Values estimated by a neural network for known or invented materials (not simulated directly)

[ML-r2SCAN] YZrTaO6 (P2/m), (021) surface: VBM depth below vacuum = 7.06 eV